Output of a DFT surrogate for possibly hypothetical materials (not calculations)

ML-r2SCAN with hybrid band edges run on single-layer MoS₂–a-Al₀.₇B₀.₃N interface (remark: a learned potential made the glass; this method failed a lab check) finished: conduction band discontinuity ΔEc (positive if higher in Al₀.₇B₀.₃N₁) = 1.7 eV
ML-r²SCAN run on amorphous Ge₁₆Se₃₃S₅₁ (at.%) (remark: a learned potential made the glass) finished: static dielectric constant ε0 = 6.0
ML-r2SCAN+rVV10 run on Pb3 Te1(001) surface (space group P4/mmm) finished: electron work function = 3.9 eV
ML-r2SCAN+rVV10 run on Fm-3m NbN(100) on Pnnm PtGe2(101) (remark: this method failed a lab check) finished: interfacial work of separation = 1.8 J m⁻²
ML-r²SCAN run on LaZnSi (space group P63/mmc), (20-21) surface finished: γ_surf = 1.2 J m⁻²
ML-r2SCAN+U and HSE06 run on Ba1 K4 Mn2 O13 Se2 (space group P1̄) finished: high-frequency dielectric constant ε∞ = 2.8
ML-r2SCAN on a learned potential's paths run on Ca1 Ge1 Sn1 (space group Cmcm), diffusion of interstitial Ge, path: the easiest finished: diffusion barrier = 0.3 eV
ML-HSE06 run on amorphous Ge14As14Te72 (remark: a learned potential made the glass) finished: estimated band gap Eg excluding band-tail states = 1.3 eV
ML-r²SCAN run on CaZnO2 (space group Pnma) finished: static εr = 17
ML-r2SCAN+U run on Sr2SmAlLa2O7 (space group R3m) finished: bulk modulus K = 109 GPa
ML-r²SCAN run on Al2 Cd1 O4 (space group Pbcn) finished: static εr = 12
ML-r²SCAN run on face-centered cubic Pd, dilute Ag dopant finished: solution energy E_sol (elemental solute reference) = 0.0 eV
an ML model of a learned potential run on amorphous SiO₂–MgO–TiO₂ (81 mol% SiO₂, 14 mol% MgO, 5 mol% TiO₂) finished: specific mass = 2.3 g/cm3
ML-HSE06 with spin–orbit coupling run on In₀.₃₇₅Ga₀.₆₂₅As₀.₇₅P₀.₂₅/GaAs₀.₄₃₇₅P₀.₅₆₂₅ heterostructure (substrate: In₀.₁₂₅Ga₀.₈₇₅P(001)) (remark: this method failed a lab check) finished: valence band discontinuity ΔEv (positive if higher in In₀.₃₇₅Ga₀.₆₂₅As₀.₇₅P₀.₂₅) = 0.4 eV
ML-r²SCAN run on amorphous SiO₂–MgO (81 mol% SiO₂, 19 mol% MgO) (remark: a learned potential made the glass) finished: estimated band gap (tail states included) = 4.6 eV
ML-r2SCAN with hybrid band edges run on single-layer WS₂–a-LaBO₃ interface (remark: a learned potential made the glass; this method failed a lab check) finished: conduction band discontinuity ΔEc (positive if higher in LaBO₃) = 3.3 eV